Output of a DFT surrogate for real and hypothetical materials (not simulated directly).

ML-r2SCAN+U, with HSE06's ε∞ predicts that O18 Sc11 V1 in Pnma has a static dielectric constant of 18.1.

ML-r2SCANh gives Al2 Ca1 O4 in Fd-3m a static dielectric constant of 10.3.